Approximate values from a learned model for possibly hypothetical materials (not calculations):

At the ML-r²SCAN+U level, MnHf(PO4)2 (P21/m) (remark: without LO-TO splitting) shows a maximum zone-center phonon frequency (no LO-TO splitting) of 1223 cm⁻¹.
According to ML-r2SCAN, hexagonal CuEuAs (P6_3/mmc) (remark: without LO-TO splitting) has a maximum zone-center phonon frequency (no LO-TO splitting) of 206 cm⁻¹.
At the ML-r²SCAN+U level, CaFeB6S2O9 (P-421m) (remark: without LO-TO splitting) shows a maximum zone-center phonon frequency (no LO-TO splitting) of 1284 cm⁻¹.
According to ML-r2SCAN, trigonal InMgZnF6 (P312) (remark: without LO-TO splitting) has a maximum zone-center phonon frequency (no LO-TO splitting) of 455 cm⁻¹.